formula & symmetry & functional & bulk modulus [GPa] \\
\hline
ThPbSe3 & Cmcm & ML-r2SCAN+rVV10 & 59 \\
V4Mn2Al3C3 & C2/c & ML-r2SCAN & 159 \\
C12H12CoN8 & P21/c & ML-r2SCAN+rVV10 & 17 \\
MgIr2Si & Fm-3m & ML-r2SCAN & 244 \\
Li4FeH6 & R-3c & ML-r2SCAN+rVV10 & 40 \\
MgAlHfN3 & Cc & ML-r2SCAN & 159 \\
Ba4Yb3 & R-3m & ML-r2SCAN+rVV10 & 12 \\
Li2Mg3I8 & R-3m & ML-r2SCAN+rVV10 & 19 \\
MnBe4Ge2Se8S2 & P-1 & ML-r2SCAN+rVV10 & 46 \\
BaPt3S4 & Pm-3n & ML-r2SCAN & 118 \\
NbV2Sb & P42/mmc & ML-r2SCAN & 179 \\
La3NdHf4O14 & R-3m & ML-r2SCAN & 175 \\